# Output of a DFT surrogate for real and hypothetical materials

compound; symmetry; case; functional; remark; result
CaZnAg₂F₉; P1; neutral Ca vacancy (V_Ca), Ca-rich; ML-DFT-r2SCAN; -; formation energy 11.84 eV
Nb3CoSnB3; P42nm; B migration by the interstitial mechanism, path: the easiest; ML-r2SCAN on a learned potential's paths; -; migration barrier 1.35 eV
In2PoS2; Imm2; -; ML-DFT-r2SCAN; -; electronic permittivity by r2SCAN 7.45
a-Zr₂₃.₃Mg₁₀.₆La₈.₅O₃₂.₈N₂₄.₈; -; -; ML-r2SCAN with HSE06's shift; "a learned potential made the glass; this method failed a lab check"; predicted Tauc gap 3.20 eV
(0001)-oriented Ag₂Zr₇N₆ surface; P3̄m1; -; ML-DFT-r2SCAN; -; work function 3.76 eV
TaS₂ (0001) (P6₃/mmc)/YN (100) (Fm3̄m); -; -; ML-r2SCAN+rVV10; this method failed a lab check; work of separation 1.00 J/m²
GaN with a Ba₂Ga₂O₅ overlayer; -; -; ML-r2SCAN with hybrid band edges; "a learned potential made the glass; this method failed a lab check"; electron barrier 1.18 eV
(221)-oriented Sr₈Y₄B₆C₆N₃ surface; C2; -; ML-DFT-r2SCAN; -; work function 2.45 eV
interface of Mg₀.₁₂₅Zn₀.₈₇₅O with In₀.₁₈₇₅Ga₀.₈₁₂₅N on a (101̄0) ZnO substrate; -; -; ML-HSE06 with spin–orbit coupling; this method failed a lab check; electron barrier from the first layer into the second -0.32 eV
Cs2RbPaF8; P63mc; -; ML-DFT-HSE06; -; predicted band gap 6.56 eV
Co₂MnGa (111) (Fm3̄m)/PtCoO₂ (0001) (R3̄m); -; -; ML-r2SCAN+rVV10; this method failed a lab check; work of separation 5.93 J/m²
Ba₂ZrTiN₄; P4mm; -; ML-DFT-HSE06; -; predicted band gap 1.85 eV
(010)-oriented Y₆PtGa₅ surface; Immm; -; ML-DFT-r2SCAN; -; surface energy 1.12 J/m²
Ta₂WO₈; Im3̄m; -; ML-DFT-HSE06; -; predicted band gap 2.89 eV
Sr₃Ga₃Ti₂NbO₁₄; P321; at a temperature of 300 K; ML-DFT-r2SCAN; -; isotopically pure lattice thermal conductivity 1.75 W/(m K)
amorphous iron-tungsten-tellurium (68 at.% Fe, 12 at.% W and 20 at.% Te); -; -; ML-DFT-r2SCAN; a learned potential made the glass; formation energy 0.20 eV/atom
Pd (100) (Fm3̄m)/TaB₂ (101̄1) (P6/mmm); -; -; ML-r2SCAN+rVV10; this method failed a lab check; work of separation 4.06 J/m²
CuGaSe₂ (101) (I4̄2d) on a BaO₂ (001) (I4/mmm) substrate; -; -; ML-r2SCAN+rVV10 with HSE06 band edges; -; valence offset (film less substrate) 0.87 eV
SrAcNpN4; I4mm; neutral Ac vacancy, Ac-rich; ML-DFT-r2SCAN; -; formation energy 6.94 eV
(201̄)-oriented Pd₂Pt₅Cu₂ surface; C2/m; -; ML-RPBE; -; adsorption energy of H by RPBE -0.39 eV
BaNpO4; Pbcm; neutral O vacancy, O-rich; ML-r2SCAN+U; -; formation energy 3.28 eV
Ca₃Hg₃PdO₈; R3̄m; -; ML-DFT-r2SCAN; -; electron effective mass 0.82 electron masses
BiFe₃O₆; Pna2₁; -; ML-r2SCAN+U; -; predicted band gap 2.35 eV
TlP₃O₉; C222₁; -; ML-DFT-r2SCAN; without LO-TO splitting; highest zone-center phonon 1316 cm⁻¹